Neural-network predictions for materials that may not exist (not calculations)

When In$_{0.625}$Ga$_{0.375}$As$_{0.875}$Sb$_{0.125}$/InP (substrate: GaSb(001)) is calculated with ML-HSE06 with spin–orbit coupling (remark: this method failed a lab check), the ΔE$_{v}$ (In$_{0.625}$Ga$_{0.375}$As$_{0.875}$Sb$_{0.125}$ relative to InP) is 0.43 eV.
We ran ML-r2SCAN meta-GGA on a-Fe$_{0.55}$W$_{0.05}$B$_{0.4}$ (remark: a learned potential made the glass) and found that its dens. is 7.88 g/cc.
When 1L GeSe/Ca$_{2}$N is calculated with ML-r2SCAN+rVV10 with HSE06 band edges (remark: this method failed a lab check), the n-SBH is 0.83 eV.
We ran ML-r2SCAN+rVV10 with HSE06 band edges on Si(100) with a CuGaO$_{2}$(01$\bar{1}$2) overlayer and found that its ΔE$_{v}$ (CuGaO$_{2}$ relative to Si) is -1.20 eV.
When YRh2GaSi (P-3m1) is calculated with ML-HSE06 hybrid DFT, the estimated band gap E$_{g}$ is 0.00 eV.
When the (311) surface of Ti3PdSi4 (P4/mmm) is calculated with an ML model of the study of adsorption in HSE06+D4 (starting from r2SCAN's structures), the ΔE$_{ads}$ of N (HSE06-D4) is -1.74 eV.
We ran ML-r2SCAN+rVV10 on non-crystalline Ba$_{0.61}$Zr$_{0.39}$O$_{1.39}$ (remark: a learned potential made the glass) and found that its energy of formation from the elements is -3.35 eV per atom.
We ran ML-r2SCAN meta-GGA on Sr$_{2}$ZrGeO$_{6}$ (100) (#225) and found that its IP is 4.95 eV.
When a dilute Au solute in fcc Cu is calculated with ML-r2SCAN meta-GGA, the solution enthalpy referenced to the pure solute element is 0.11 eV.
When SrHfO$_{3}$/CaSnO$_{3}$ (substrate: Y$_{0.5}$Bi$_{0.5}$Ga$_{0.25}$Lu$_{0.75}$O$_{3}$(001)) is calculated with an ML model of a dielectric-dependent hybrid with spin–orbit coupling (remark: this method failed a lab check), the ΔE$_{v}$ (SrHfO$_{3}$ relative to CaSnO$_{3}$) is 0.25 eV.
When NdCoIn$_{5}$ (#123) is calculated with ML-r2SCAN meta-GGA, the room-temperature resistivity is 14.0 μΩ-cm.
When O vacancy in Ca2HfO4 (Pbam) is calculated with ML-r2SCAN with HSE06 band edges (remark: further charges may be stable), the (+1/0) charge transition level above the VBM is 4.13 eV.
When CdPb$_{2}$Bi$_{2}$ (112) (#139) is calculated with ML-r2SCAN+rVV10, the specific surface energy is 0.42 J m⁻².
We ran ML-HSE06 hybrid DFT on Ba$_{2}$Mn$_{2}$Sb$_{2}$O (001) (#12) (from the bulk band edges) and found that its IP is 3.72 eV.
When BaSrScTaO$_{6}$ (#216) is calculated with ML-r2SCAN meta-GGA, the effective hole mass is 2.00 m_0.
We ran ML-r2SCAN meta-GGA on a neutral In vacancy in Ti6Zn2In3Pt3 (R3) (In-rich) and found that its formation energy E$_{f}$ is 2.22 eV.